Estimates, from a fitted model

Each compound, then its ML-estimated formation energy [eV/atom]
tantalum zirconium selenide Ta<sub>0.206</sub>Zr<sub>0.824</sub>Se<sub>2</sub> -1.36
MoCl6 -0.88
rubidium strontium iron oxide Rb<sub>3</sub>SrFeO<sub>4</sub> -1.94
Cr-Ta compound Cr<sub>3</sub>Ta -0.06
P21/c SbPO -0.86
hafnium copper selenide Hf<sub>2</sub>CuSe<sub>5</sub> -1.22
Ia-3d Mn<sub>3</sub>Al<sub>2</sub>Ba<sub>3</sub>O<sub>12</sub> -2.78
iron indium oxide Fe<sub>2</sub>In<sub>4</sub>O<sub>9</sub> -1.84